formula  space group  theory  enthalpy of formation [eV/atom]
IrMn2Ta  P4/mmm  ML-DFT-r2SCAN  -0.33